Estimated by a model fitted to DFT

| Compound | Method | Remark | Result |
|---|---|---|---|
| tetragonal Ti3Ge(101) on an orthorhombic CdP2(110) substrate | ML-r2SCAN+rVV10 | this method failed a lab check: work of separation | separation work 2.55 J/m^2 |
| cubic ScB12(110) on a cubic PbS(110) substrate | ML-r2SCAN+rVV10 | this method failed a lab check: work of separation | separation work 1.84 J/m^2 |
| P63/mmc Lu(0001) on Pnma PtSi(100) | ML-r2SCAN+rVV10 | - | separation work 4.33 J/m^2 |
| film of Sc(0001) on WO2(100) (tugarinovite type) | ML-r2SCAN+rVV10 | this method has passed no lab check, and failed one on pairs that react | ideal work of separation (W_sep) 3.31 J/m^2 |